# ML estimates for materials that may not exist

CuSr₁₄ZnO₁₆ (space group P4/mmm)
functional: ML-r2SCAN meta-GGA
effective mass of conduction electrons within the a–b plane: 10.1 m_e

AlCrWO₆ (space group P3̄1c)
functional: ML-r2SCAN+U
effective mass of conduction electrons within the a–b plane: 2.34 m_e